Machine-learning estimates for possibly hypothetical materials (not first-principles results)

RbAg₃S₂ in #12 | ML-DFT (r2SCAN) | electron polaron binding: 21 meV
ZnSnAsP in #24 | ML-DFT (r2SCAN) | electron polaron binding: 3 meV
Rb2SnAs2 in Ibam | ML-r2SCAN+rVV10 and r2SCAN | electron polaron binding: 20 meV
SmTiO₂N in #4 | ML-DFT (r2SCAN) | electron polaron binding: 155 meV
Y2AlNbO7 in Imma | ML-DFT (r2SCAN) | electron polaron binding: 278 meV
Y₃SmO₃N₂ in #62 | ML-DFT (r2SCAN) | electron polaron binding: 111 meV
FrCo₄InSe₈ in #216 | ML-DFT (r2SCAN) | electron polaron binding: 0 meV
Sr₈Sc₃InSb₄O₂₄ in #2 | ML-DFT (r2SCAN) | electron polaron binding: 139 meV
Ag2Ga2Te3Se in C2 | ML-r2SCAN+rVV10 and r2SCAN | electron polaron binding: 4 meV
KC₄O₃N₂H₄Br in #14 | ML-DFT (r2SCAN) | electron polaron binding: 236 meV
Ba₂GaO₃F in #129 | ML-DFT (r2SCAN) | electron polaron binding: 132 meV
YAgSnTe₃ in #11 | ML-r2SCAN+rVV10 and r2SCAN | electron polaron binding: 16 meV
LaYW2N6 in P21/m | ML-DFT (r2SCAN) | electron polaron binding: 96 meV
Zr₃CdCu₂GeS₁₀ in #3 | ML-DFT (r2SCAN) | electron polaron binding: 41 meV
RhBiSe in #198 | ML-DFT (r2SCAN) | electron polaron binding: 2 meV
ordered LiAl₀.₂₅Ga₀.₇₅Hg₂S₄ in #8 | ML-DFT (r2SCAN) | electron polaron binding: 25 meV
Rb₂HgO₂ in #139 | ML-DFT (r2SCAN) | electron polaron binding: 141 meV
BaAl₂S(BS₃)₂ in #155 | ML-DFT (r2SCAN) | electron polaron binding: 89 meV
BaGe(VO₄)₂ in #12 | ML-DFT (r2SCAN) | electron polaron binding: 315 meV
ordered Cs₀.₅Rb₀.₅BSbO₄F in #161 | ML-DFT (r2SCAN) | electron polaron binding: 157 meV
Al₇Te₁₀ in #155 | ML-r2SCAN+rVV10 and r2SCAN | electron polaron binding: 25 meV
YTaS₄ in #2 | ML-r2SCAN+rVV10 and r2SCAN | electron polaron binding: 50 meV
Sr2Mg2SbAsO in I4mm | ML-r2SCAN+rVV10 and r2SCAN | electron polaron binding: 27 meV
NaCr₂AgO₇ in #216 | ML-DFT (r2SCAN) | electron polaron binding: 159 meV
Ag2CdSiTe2S2 in C2 | ML-r2SCAN+rVV10 and r2SCAN | electron polaron binding: 9 meV
CdPtF₆ in #148 | ML-DFT (r2SCAN) | electron polaron binding: 212 meV
K3P in P63/mmc | ML-r2SCAN+rVV10 and r2SCAN | electron polaron binding: 22 meV
Ca₃La₂Si₃O₁₂ in #230 | ML-DFT (r2SCAN) | electron polaron binding: 171 meV
Sr2Ga2O5 in Pbca | ML-DFT (r2SCAN) | electron polaron binding: 116 meV
K₃Ac₂Np₄Tl₃S₁₂ in #8 | ML-r2SCAN+rVV10 and r2SCAN | electron polaron binding: 64 meV
scandium oxysulfide in #164 | ML-DFT (r2SCAN) | electron polaron binding: 107 meV
RbNaO in #62 | ML-DFT (r2SCAN) | electron polaron binding: 104 meV